Estimates, from a fitted model

# ML-estimated volume per atom [Å³]; ML-estimated formation enthalpy [eV/at.]; ML-estimated shear modulus [GPa]; ML-estimated bulk modulus K [GPa]; ML-estimated Debye temperature [K]
K2Hg3Si2S8 25.1 -0.79 13.2 25.4 180
hexagonal SmAuSi (P6_3/mmc) 20.8 -0.86 49.6 100 280
Nd6Sb2Fe 28.8 -0.65 26.4 54 200
CoAgPdO4 11.62 -0.72 35.9 125 300
BH5C6O2Cl2 12.38 -0.41 5.6 10.4 240
Cs2RbLuF6 21.6 -3.57 15.8 31.8 210
NaH8C4Br4O2 14.69 -0.55 5.7 11.2 200
GdAgAu4 18.95 -0.43 33.5 123 180
LaNiGe3 18.84 -0.66 51 96 300
V0.1Nb1.9SeC 14.73 -0.80 84 173 400
trigonal CaAg2O6 (P321) 12.70 -0.78 34.6 79 340
Cs5Cd2I4Br5 43.3 -1.64 5.4 11.0 100
Mn(ClO3)2 15.40 -0.40 10.5 15.0 240
TbIn0.96Y0.04O3 13.82 -2.93 65 166 420
K3Ca3SP4 26.7 -1.10 19.3 34.9 300
FeSiH12O6F6 9.22 -1.67 15.1 28.0 390
Ga0.97Sn0.03Ru 13.73 -0.37 95 213 410
HMgBN2 10.93 -0.96 28.8 70 520
SnGe3 25.2 0.02 38.9 68 300
CaH7C2PO8 9.47 -1.50 14.9 32.9 400
TbTa4HO12 11.65 -3.09 74 179 410
Ni6W6Ru 13.21 -0.07 127 284 410
NdH2CrO5F 11.94 -2.21 24.2 60 340
P5O6 15.58 -1.86 13.4 15.7 320
Cs5Cu3I2Br6 37.6 -1.48 6.6 14.0 120
Na3H9BC6N 10.59 -0.28 7.8 16.7 330
CsH4IrO9Ta2 12.37 -1.96 27.1 56 270
cubic YSnCu2 (Fm-3m) 18.13 -0.47 41.8 89 290
tetragonal Cs2TiLi2S4 (P4_2/mcm) 27.0 -1.58 12.1 21.4 220
YSrCrO4 12.67 -3.21 90 147 530
MgSb4 29.8 -0.17 20.8 37.4 200
CrGa2O6 12.80 -1.90 37.2 71 420